Surrogate-model predictions

Task: estimate the ML-predicted HSE06 result for the Mg–Ag complex (Mg_Hf–Ag_Hf) in monoclinic HfO2 (P2_1/c, No. 14) (remark: shallow levels aren't counted).
Answer: acceptor ionization energy (0/−1) 0.84 eV

Q: What does ML-HSE06 give for the La–Ag complex (La_Hf–Ag_Zr) in HfZrO4 (Pc, No. 7) (an ordered alloy)?
A: The pairing energy for (Ag_Zr-La_Hf)• from Ag_Zr× + La_Hf• (positive means attraction) is 0.99 eV.

Q: What does estimated HSE06 give for the Sn–Se complex (Sn_Si–Se_C) in 4H-SiC?
A: The pairing energy for (Se_C-Sn_Si)× from Se_C× + Sn_Si× (positive means attraction) is -0.02 eV.

Task: estimate the estimated r2SCAN result for Ag migration by the vacancy mechanism in Al2O3 (R-3c) (corundum, on Al's site, paired with a vacancy of Al, charge -4).
Answer: migration barrier 2.3 eV

Task: estimate the ML-HSE06 result for the N–Zn complex (N_i–Zn_Si) in Si.
Answer: pairing energy for (Zn_Si-N_i)× from Zn_Si′ + N_i• (positive means attraction) 1.55 eV

Task: estimate the ML-r2SCAN result for vacancy-mediated Nb diffusion on the In sublattice in InP (-1 charge state).
Answer: migration barrier 1.77 eV

Task: estimate the estimated HSE06 result for Sc on Ga's site next to interstitial Li in zinc-blende GaAs (F-43m).
Answer: pairing energy for neutral defects (positive means attraction) 0.07 eV

Task: estimate the surrogate HSE06 result for Ge on Ga's site next to W on Ga's site in β-Ga2O3 (C2/m).
Answer: pairing energy for (Ge_Ga-W_Ga)• from Ge_Ga• + W_Ga× (positive means attraction) -0.05 eV

Q: What does ML-estimated HSE06 give for the Mg–Ga complex (Mg_Ge–Ga_Ge) in rutile GeO2 (P4_2/mnm, No. 136)?
A: The pairing energy for (Ga_Ge-Mg_Ge)′′′ from Ga_Ge′ + Mg_Ge′′ (positive means attraction) is -0.84 eV.

Task: estimate the estimated HSE06 result for the Ge–Ca complex (Ge_Si–Ca_Si) in β-Si3N4 (P6_3/m, No. 176) (remark: shallow levels aren't counted).
Answer: (−1/−2) charge transition level above the VBM 1.9 eV

Task: estimate the ML-predicted r2SCAN result for interstitial Cr (Cr_i) diffusion in diamond-cubic C (Fd-3m, No. 227) (neutral).
Answer: migration barrier 2.87 eV

Task: estimate the surrogate HSE06 result for the N–Ba complex (N_O–Ba_Zr) in monoclinic ZrO2.
Answer: pairing energy for (Ba_Zr-N_O)••••• from Ba_Zr× + N_O••••• (positive means attraction) 1.69 eV

Task: estimate the ML-predicted HSE06 result for Al on Si's site next to Li on Si's site in α-quartz SiO2 (P3221) (remark: shallow levels aren't counted).
Answer: acceptor ionization energy (0/−1) 2.34 eV

Q: What does surrogate HSE06 give for the vacancy–Hf complex (v_Ga–Hf_Ga) in GaN?
A: The pairing energy for (Hf_Ga-v_Ga)′ from Hf_Ga• + v_Ga′′ (positive means attraction) is 1.49 eV.

Task: estimate the surrogate HSE06 result for the Cr–N complex (Cr_i–N_O) in MgO.
Answer: pairing energy for (N_O-Cr_i)× from N_O′ + Cr_i• (positive means attraction) 1.07 eV